Estimates from a network trained on simulations for real and hypothetical materials (not simulated directly).

We ran ML-DFT-r2SCAN on a neutral magnesium monovacancy in MgZrPt2 in Fm-3m, #225 (Mg-rich) and found that its formation energy is 2.13 eV.